Estimated by a model fitted to DFT

| Crystal | Space group | Case | Theory | Remark | Result |
|---|---|---|---|---|---|
| 2H-WS2 | P63/mmc | vacancy of S next to interstitial Fe | estimated hybrid DFT (HSE06) | shallow levels aren't counted | transition level above valence band (0/-1) 1.51 eV |
| 4H-SiC | P6₃mc | vacancy-fluorine pair (V_C–Fᵢ) | ML-hybrid DFT (HSE06) | shallow levels aren't counted | transition level above valence band (+1/0) 1.92 eV |
| CdTe | - | cobalt-copper pair (Coᵢ–Cuᵢ) | ML-predicted hybrid DFT (HSE06) | shallow levels aren't counted | transition level above valence band (+2/0) 1.46 eV |
| GaN | - | silicon-nickel pair (Si_Ga–Niᵢ) | estimated hybrid DFT (HSE06) | shallow levels aren't counted | transition level above valence band (+3/+2) 0.19 eV |
| fluorite CaF₂ | - | cadmium-lithium pair (Cd_Ca–Li_Ca) | estimated hybrid DFT (HSE06) | shallow levels aren't counted | transition level above valence band (+1/0) 1.14 eV |
| HfO2 | Pca21 | S on O's site next to interstitial H | ML-hybrid DFT (HSE06) | shallow levels aren't counted | transition level above valence band (+1/-1) 4 eV |
| monoclinic ZrO₂ | - | fluorine-oxygen pair (Fᵢ–Oᵢ) | ML-estimated hybrid DFT (HSE06) | shallow levels aren't counted | transition level above valence band (-1/-3) 2.6 eV |
| A-type La₂O₃ | - | indium-carbon pair (In_La–Cᵢ) | ML-estimated hybrid DFT (HSE06) | shallow levels aren't counted | transition level above valence band (0/-2) 3.63 eV |